Surrogate-model predictions

Crystal	Symmetry	System	Functional	Migration barrier [eV]
rhombohedral LAO	R-3c, no. 167	tungsten hopping between interstitial positions, 1+ charge state	surrogate DFT-r2SCAN	1.68